crystal & space group & method & result \\
\hline
MgWON2 & Pna21 & ML-r2SCANh & high-frequency dielectric constant ε$_{∞}$ 7.03 \\
Fe7Ga5Al19 & R3 & ML-HSE06 & high-frequency dielectric constant ε$_{∞}$ 25.8 \\
SrSe$_{3}$ & #113 & ML-HSE06 & high-frequency dielectric constant ε$_{∞}$ 7.29 \\
Ni$_{7}$(WO$_{3}$)$_{6}$Cl$_{2}$ & #148 & ML-HSE06 & high-frequency dielectric constant ε$_{∞}$ 5.09 \\
SbMoF$_{6}$ & #148 & ML-r2SCAN+U and HSE06 & high-frequency dielectric constant ε$_{∞}$ 2.76 \\
AgGaSeS & #9 & ML-r²SCAN & optical dielectric constant calculated with r2SCAN 6.99 \\
Zn$_{2}$In$_{10}$SiAs$_{2}$S$_{13}$ & #1 & ML-r²SCAN & optical dielectric constant calculated with r2SCAN 7.03 \\
Sr$_{2}$CaMo$_{3}$Pd$_{3}$O$_{15}$ & #148 & ML-HSE06 & high-frequency dielectric constant ε$_{∞}$ 4.34 \\